Properties predicted by machine learning (not first-principles results).

crystal	space group	system	functional	result
In8Co9Sb2(001)	P4/mmm	-	ML-r2SCAN	N adsorption energy (r2SCAN) 1.06 eV
Y7InSi8Te24(0001)	R3	-	an ML model of the study of adsorption in HSE06 (starting from r2SCAN's structures)	DFT-HSE06 adsorption energy of atomic oxygen 1.35 eV
SnCdLi2SeTe3(010)	Cm	-	an ML model of the study of adsorption in HSE06+D4 (starting from r2SCAN+rVV10's structures)	oxygen adsorption energy E_ads at the HSE06-D4 level 1.26 eV
BiBa2AsO6(0001)	R-3	-	an ML model of the study of adsorption in HSE06+D4 (starting from r2SCAN's structures)	hydrogen adsorption energy E_ads at the HSE06-D4 level 0.09 eV
Y7Ca3Ge6(2-1-13)	P312	-	ML-RPBE	ΔE_N (RPBE) -2.05 eV
Cu5Ni(010)	Cmmm	-	an ML model of the study of adsorption in HSE06+D4 (starting from r2SCAN's structures)	hydrogen adsorption energy E_ads at the HSE06-D4 level -0.43 eV
Bi4Sb2Se3(01-12)	P-3m1	-	an ML model of the study of adsorption in HSE06+D4 (starting from r2SCAN's structures)	hydrogen adsorption energy E_ads at the HSE06-D4 level 0.18 eV
Ti2Al3Pt10	Amm2	(001) surface	ML-RPBE	ΔE_O (RPBE) 0.74 eV
Ni2SrSi2(111)	Fddd	-	ML-RPBE	ΔE_H (RPBE) -0.38 eV
Co2Sn	Pnma	(013) surface	an ML model of the study of adsorption in HSE06 (starting from r2SCAN's structures)	HSE06 adsorption energy of OH -0.06 eV
RuMnYGe2(010)	Pc	-	ML-RPBE	ΔE_H (RPBE) -0.45 eV
Mo3Fe2O12(001)	P2_1/c	-	an ML model of the study of adsorption in HSE06+D4 (starting from r2SCAN's structures)	adsorption energy E_ads of OH calculated using HSE06 with the D4 dispersion correction 2.46 eV